Surrogate-model predictions

Compound  Theory  Remark  Work of separation [J/m²]
Fd-3m C(110) on P63mc CuI(11-20)  surrogate r²SCAN+rVV10  -  1.24
hexagonal SrPd₅ (10-10)/orthorhombic PdS₂ (001)  surrogate r²SCAN+rVV10  this method failed a lab check: work of separation  1.53
orthorhombic Cr₃C₂ (001)/rhombohedral RbLuO₂ (0001)  surrogate r²SCAN+rVV10  this method failed a lab check: work of separation  0.55
Fm-3m Tl2PtCl6(110) on F-43m AlAs(110)  surrogate r²SCAN+rVV10  -  0.45
Fm-3m Pt(100) on P6/mmm YSi2(10-10)  surrogate r²SCAN+rVV10  -  5.6
C2/m Ga4GeO8(20-1) on Pnma GeSe(100)  surrogate r²SCAN+rVV10  -  0.33
tetragonal MnO₂ (110)/cubic ScNiBi (110)  surrogate r²SCAN+rVV10  -  2.51
P-3m1 PtTe2(0001) on Cmcm CaAg(001)  surrogate r²SCAN+rVV10  -  1.22
Fm-3m LaP(100) on Pm-3m RbMnF3(100)  surrogate r²SCAN+rVV10  -  1.46
L12 Ni₃Si (100)/cubic AlP (100)  surrogate r²SCAN+rVV10  this method failed a lab check: work of separation  3.8
TiO₂ (100) [P4₂/mnm]/trigonal BiPO₄ (10-10)  surrogate r²SCAN+rVV10  -  0.56
trigonal Ag₂F (01-11)/tetragonal SrGa₄ (112)  surrogate r²SCAN+rVV10  -  1.64
half-Heusler YPtSb (110)/triclinic Te₃SeO₈ (001)  surrogate r²SCAN+rVV10  -  0.86
α-Al (110)/rhombohedral RbHoO₂ (10-14)  surrogate r²SCAN+rVV10  this method failed a lab check: work of separation  0.85
trigonal Ni₂In₃ (10-10)/hexagonal PdTe (10-10)  surrogate r²SCAN+rVV10  -  1.69
face-centered cubic Ag (111)/pyrochlore Ca₂Ta₂O₇ (110)  surrogate r²SCAN+rVV10  this method failed a lab check: work of separation  0.46
cubic ScS (100)/orthorhombic perovskite NaMgF₃ (001)  surrogate r²SCAN+rVV10  this method failed a lab check: work of separation  0.62
Zr (0001) on a corundum-structured Al₂O₃ (11−20) substrate  surrogate r²SCAN+rVV10  this method failed a lab check: a work of adhesion's change between two substrates  2.28
orthorhombic TlF (001)/orthorhombic RuP₂ (010)  surrogate r²SCAN+rVV10  -  0.76
monoclinic Ni₃Sn₄ (001)/orthorhombic BaNb₂O₆ (021)  surrogate r²SCAN+rVV10  this method failed a lab check: work of separation  0.61
fcc Pt (100)/double perovskite Ca₃WO₆ (010)  surrogate r²SCAN+rVV10  this method failed a lab check: work of separation  1.64
cubic HfW₂ (100)/C15 LuIr₂ (110)  surrogate r²SCAN+rVV10  -  5.39
hexagonal Ta₂GaC (0001)/cubic Nb₃Sn (110)  surrogate r²SCAN+rVV10  -  4.6
Zn(0001) on Sb2O3(100) (valentinite structure)  surrogate r²SCAN+rVV10  this method failed a lab check: a work of adhesion's change between two substrates  0.19
cubic Laves phase PrPt₂ (110)/α-SnWO₄ (010)  surrogate r²SCAN+rVV10  this method failed a lab check: work of separation  1.96
tetragonal Ni₂B (101)/NiAs-type RhTe (10-10)  surrogate r²SCAN+rVV10  -  2.27
hexagonal Co (0001)/orthorhombic CsCuO (110)  surrogate r²SCAN+rVV10  this method failed a lab check: work of separation  0.48
hexagonal Hf₅Si₃ (10-11)/α-W (111)  surrogate r²SCAN+rVV10  -  4.48
L10 MnPt (001)/tetragonal MgSiAs₂ (001)  surrogate r²SCAN+rVV10  this method failed a lab check: work of separation  2.37
β-Mg₂Si (111)/fluorite-type HgF₂ (111)  surrogate r²SCAN+rVV10  -  2.18
P21 AsS2(100) on Fddd RuAl2(101)  surrogate r²SCAN+rVV10  -  1.6
Mg (0001) on an YF₃ (001) substrate  surrogate r²SCAN+rVV10  this method failed a lab check: a work of adhesion's change between two substrates  0.67